# Values estimated by a neural network

- β-Al0.25In0.25Ga1.5O3/β-Al1.25Ga0.75O3 on β-In0.25Ga1.75O3(001): an ML model of a dielectric-dependent hybrid+SOC (remark: this method failed a lab check) Ev(β-Al0.25In0.25Ga1.5O3) - Ev(β-Al1.25Ga0.75O3) 0.18 eV
- YInO3/SrxPb1−xTiO3 (x = 0.5) heterostructure grown on KNbO3(001): an ML model of a dielectric-dependent hybrid+SOC (remark: this method failed a lab check) Ev(YInO3) - Ev(Sr0.5Pb0.5TiO3) -0.84 eV
- KTaO3/LaScO3 on KNbO3(001): an ML model of a dielectric-dependent hybrid+SOC (remark: this method failed a lab check) Ev(KTaO3) - Ev(LaScO3) -0.12 eV
- LaGaO3/NaTaxSb1−xO3 (x = 0.5) heterostructure grown on LaInO3(001): an ML model of a dielectric-dependent hybrid+SOC (remark: this method failed a lab check) Ev(LaGaO3) - Ev(NaTa0.5Sb0.5O3) 0.30 eV
- SrZrO3/K0.5Ag0.5Ta0.75Nb0.25O3 on LaGaO3(001): an ML model of a dielectric-dependent hybrid+SOC (remark: this method failed a lab check) Ev(SrZrO3) - Ev(K0.5Ag0.5Ta0.75Nb0.25O3) -0.69 eV
- K0.5Ag0.5TaO3/KNbO3 on YGaO3(001): an ML model of a dielectric-dependent hybrid+SOC (remark: this method failed a lab check) Ev(K0.5Ag0.5TaO3) - Ev(KNbO3) 0.37 eV
- PbSnO3/AgNbO3 heterostructure grown on PbTiO3(001): an ML model of a dielectric-dependent hybrid+SOC (remark: this method failed a lab check) Ev(PbSnO3) - Ev(AgNbO3) -0.28 eV
- LaScO3/La0.5Bi0.5Al0.25Sc0.75O3 on SrTiO3(001): an ML model of a dielectric-dependent hybrid+SOC (remark: this method failed a lab check) Ev(LaScO3) - Ev(La0.5Bi0.5Al0.25Sc0.75O3) -0.80 eV
- β-AlY0.25Ga0.75O3/β-Ga2O3 on β-Al0.5In0.25Ga1.25O3(001): an ML model of a dielectric-dependent hybrid+SOC (remark: this method failed a lab check) Ev(β-AlY0.25Ga0.75O3) - Ev(β-Ga2O3) -0.15 eV
- KxAg1−xNbO3 (x = 0.5)/LaScO3 heterostructure grown on NaTa0.25Nb0.75O3(001): an ML model of a dielectric-dependent hybrid+SOC (remark: this method failed a lab check) Ev(K0.5Ag0.5NbO3) - Ev(LaScO3) 0.38 eV
- β-Ga2O3/β-In0.5Ga1.5O3 on β-Ga2O3(010): an ML model of a dielectric-dependent hybrid+SOC (remark: this method failed a lab check) Ev(β-Ga2O3) - Ev(β-In0.5Ga1.5O3) -0.05 eV
- La0.5Y0.5ScO3/SrHf0.75Sn0.25O3 on GdScO3(001): an ML model of a dielectric-dependent hybrid+SOC (remark: this method failed a lab check) Ev(La0.5Y0.5ScO3) - Ev(SrHf0.75Sn0.25O3) 0.69 eV
- PbHfO3/SrZrO3 on Ba0.5Pb0.5HfO3(001): an ML model of a dielectric-dependent hybrid+SOC (remark: this method failed a lab check) Ev(PbHfO3) - Ev(SrZrO3) 1.18 eV
- BaTiO3/BaxSr1−xHfO3 (x = 0.5) heterostructure grown on SrHf0.75Ti0.25O3(001): an ML model of a dielectric-dependent hybrid+SOC (remark: this method failed a lab check) Ev(BaTiO3) - Ev(Ba0.5Sr0.5HfO3) 0.83 eV
- Ba0.5Pb0.5SnO3/YGa0.75Lu0.25O3 on PbTiO3(001): an ML model of a dielectric-dependent hybrid+SOC (remark: this method failed a lab check) Ev(Ba0.5Pb0.5SnO3) - Ev(YGa0.75Lu0.25O3) 0.05 eV
- BiAlO3/SrSn0.25Ti0.75O3 on K0.5Ag0.5TaO3(001): an ML model of a dielectric-dependent hybrid+SOC (remark: this method failed a lab check) Ev(BiAlO3) - Ev(SrSn0.25Ti0.75O3) 0.60 eV
- β-Al1.25In0.25Ga0.5O3/β-(AlxGa1−x)2O3 (x = 0.375) heterostructure grown on β-AlGaO3(001): an ML model of a dielectric-dependent hybrid+SOC (remark: this method failed a lab check) Ev(β-Al1.25In0.25Ga0.5O3) - Ev(β-Al0.75Ga1.25O3) -0.10 eV
- BaxSr1−xHfO3 (x = 0.5)/BaZrxTi1−xO3 (x = 0.25) heterostructure grown on PbZr0.25Ti0.75O3(001): an ML model of a dielectric-dependent hybrid+SOC (remark: this method failed a lab check) Ev(Ba0.5Sr0.5HfO3) - Ev(BaZr0.25Ti0.75O3) -0.44 eV
- KNbO3/LaxY1−xLuO3 (x = 0.5) heterostructure grown on KNbO3(001): an ML model of a dielectric-dependent hybrid+SOC (remark: this method failed a lab check) Ev(KNbO3) - Ev(La0.5Y0.5LuO3) -0.37 eV
- BiGaO3/LaAlO3 heterostructure grown on SrTiO3(001): an ML model of a dielectric-dependent hybrid+SOC (remark: this method failed a lab check) Ev(BiGaO3) - Ev(LaAlO3) 0.96 eV
- β-AlxIn1−xGaO3 (x = 0.5)/β-(AlxGa1−x)2O3 (x = 0.125) heterostructure grown on β-Al0.5In0.5GaO3(010): an ML model of a dielectric-dependent hybrid+SOC (remark: this method failed a lab check) Ev(β-Al0.5In0.5GaO3) - Ev(β-Al0.25Ga1.75O3) 0.11 eV
- K0.5Na0.5TaO3/KTaO3 on NaSbO3(001): an ML model of a dielectric-dependent hybrid+SOC (remark: this method failed a lab check) Ev(K0.5Na0.5TaO3) - Ev(KTaO3) 0.03 eV
- β-Al1.5In0.25Ga0.25O3/β-Al1.25In0.25Ga0.5O3 heterostructure grown on β-Al0.75Ga1.25O3(−201): an ML model of a dielectric-dependent hybrid+SOC (remark: this method failed a lab check) Ev(β-Al1.5In0.25Ga0.25O3) - Ev(β-Al1.25In0.25Ga0.5O3) -0.06 eV
- La0.5Bi0.5Sc0.5In0.5O3/KTaO3 on SrHfO3(001): an ML model of a dielectric-dependent hybrid+SOC (remark: this method failed a lab check) Ev(La0.5Bi0.5Sc0.5In0.5O3) - Ev(KTaO3) 0.57 eV